Properties predicted by machine learning for possibly hypothetical materials (not calculations)

[ML-DFT (r2SCAN)] zinc orthotitanate (Pnma): electronic permittivity by r2SCAN = 3.56
[ML-r2SCAN on a learned potential's paths] Ca3RuO6 (R-3), Ca vacancy (Vac_Ca) diffusion, ion charge: 2, path: the easiest: migration barrier = 1.07 eV
[ML-DFT (r2SCAN)] Y3Re/amorphous Al2O3 (remark: a learned potential made the glass): unrelaxed work of separation = 3.40 J/m²
[ML-DFT (r2SCAN)] CsCdGa2N3 (Ama2), (010) surface plane: ionization energy = 2.61 eV
[ML-DFT (r2SCAN)] LiScSi (P-62m): formation energy = -0.58 eV/atom
[ML-r2SCAN, without spin-orbit coupling, over all directions] Ca3Y9Al3Re2O26 (Cmcm): mean electron effective mass = 9.6 m_e
[ML-r2SCAN with HSE06 band edges] Na2Cu4S3 (C2/m), Mg_Cu center, in the growth limit that most favours this defect (remark: further charges may be stable): formation energy with Fermi level in mid gap = 1.30 eV
[ML-r2SCAN+rVV10] CuPd(110) on VB(101) (CrB structure) (remark: this method failed a lab check): work of separation = 3.87 J/m²
[ML-r2SCAN with HSE06 band edges] Ga11O15N (P1), O_i center (remark: further charges may be stable): transition level above valence band (0/-1) = 2.70 eV
[ML-r2SCAN+rVV10] KBeScS3 (Cmcm) (remark: without LO-TO splitting): highest zone-center phonon frequency = 593 cm-1
[ML-r2SCAN+rVV10] (P6H18N2)At2 (P-1): mean electron effective mass = 0.73 m_e
[ML-r2SCAN+rVV10] amorphous B60C24Zn16 at 1.921 g/cm³ (remark: a learned potential made the glass): formation energy = 0.34 eV/atom
[ML-r2SCAN+U] manganese iodine boracite (F-43c): predicted band gap = 4.35 eV
[ML-HSE06 + spin-orbit coupling] Si0.125Ge0.875/AlP interface, strained to Si0.5Ge0.5 (001) (remark: this method failed a lab check): hole barrier from the first layer into the second = 1.54 eV
[ML-DFT (r2SCAN)] Li10Cd3P3IrO18 (P63mc): mean electron effective mass = 0.88 m_e
[ML-r2SCAN+rVV10] Rh(001)/Ta2C(0001) stack (remark: this method failed a lab check): work of separation = 6.47 J/m²